Estimated by a model fitted to DFT

| formula | symmetry | case | theory | remark | result |
|---|---|---|---|---|---|
| 3C-SiC | - | vacancy-assisted diffusion of substitutional arsenic on silicon sites, q=+3 | surrogate DFT-r2SCAN | - | migration barrier 6.78 eV |
| AlN | - | Br_N–C_N center | ML-predicted DFT-HSE06 | shallow levels aren't counted | ε(+1/-1) − E_v 4.8 eV |
| HfSiO4 | I41/amd | In on Hf's site next to Ti on Hf's site | surrogate DFT-HSE06 | - | association energy for Fermi energy at the valence band edge (> 0 is attractive) -0.01 eV |
| zircon-type ZrSiO4 | - | Nb_Si–Re_Zr center | surrogate DFT-HSE06 | shallow levels aren't counted | ε(+3/+2) − E_v 2.4 eV |
| 2H-WSe2 | P63/mmc | Sc_W–Zn_W center | estimated DFT-HSE06 | - | association energy for (Sc_W-Zn_W)^× formed from Sc_W^× + Zn_W^× (> 0 is attractive) 1 eV |
| rutile SnO2 | - | vacancy-assisted diffusion of substitutional iron on tin sites, q=-5 | surrogate DFT-HSE06 | - | migration barrier 2.12 eV |
| h-BN | P63/mmc | C_B–Sr_B center | estimated DFT-HSE06 | shallow levels aren't counted | acceptor ionization energy (0/-1) 4.54 eV |
| monoclinic HfO2 | P21/c | Ta on Hf's site next to interstitial vanadium (V, which isn't a vacancy) | ML-predicted DFT-HSE06 | shallow levels aren't counted | ε(-1/-2) − E_v 5.38 eV |
| rhombohedral perovskite LaAlO3 | - | K_Al–H_i center | surrogate DFT-HSE06 | shallow levels aren't counted | ε(+3/+2) − E_v 0.23 eV |
| low quartz (SiO2) | - | F_O–Sr_Si center | surrogate DFT-HSE06 | - | association energy for (F_O-Sr_Si)′′′ formed from F_O′ + Sr_Si′′ (> 0 is attractive) -0.03 eV |
| Si | - | Al_Si–Li_Si center | ML-predicted DFT-HSE06 | - | association energy for (Al_Si-Li_Si)′ formed from Al_Si′ + Li_Si^× (> 0 is attractive) 0.79 eV |
| Ge | - | V_Ge–C_i center | estimated DFT-HSE06 | - | association energy for Fermi energy at the conduction band edge (> 0 is attractive) 2.09 eV |
| argutite (GeO2) | - | S_O–H_i center | ML-DFT-HSE06 | - | association energy for Fermi energy at the valence band edge (> 0 is attractive) -0.93 eV |
| GaAs | - | C_Ga–Ca_Ga center | ML-DFT-HSE06 | - | association energy for (C_Ga-Ca_Ga)^× formed from C_Ga^• + Ca_Ga′ (> 0 is attractive) 0.75 eV |
| orthorhombic Si2N2O | - | diffusion of interstitial carbon, q=-2 | ML-estimated DFT-r2SCAN | - | migration barrier 1.26 eV |
| tetragonal SrTiO3 | I4/mcm | W on Sr's site next to interstitial H | ML-predicted DFT-HSE06 | shallow levels aren't counted | ε(+4/+3) − E_v 2.14 eV |